Surrogate-model predictions

Calculations on Fm-3m NdSb(100) on P63/mmc Ru2B3(10-12) with estimated r²SCAN+rVV10 yield a work per unit area to separate the interface into two free surfaces of 2.4 J m⁻².

Calculations on Pnma Ca3SiO(001) on F-43m BeTe(110) with estimated r²SCAN+rVV10 yield a work per unit area to separate the interface into two free surfaces of 1.1 J m⁻².

Calculations on hexagonal TiB2(10-12) deposited on orthorhombic PtO2(100) with estimated r²SCAN+rVV10 (remark: this method failed a lab check: work of separation) yield a work per unit area to separate the interface into two free surfaces of 4.6 J m⁻².

With estimated r²SCAN+rVV10, we obtain for Pnma ZrGe(001) on Pm-3m VTc(110) a work per unit area to separate the interface into two free surfaces of 3.5 J m⁻².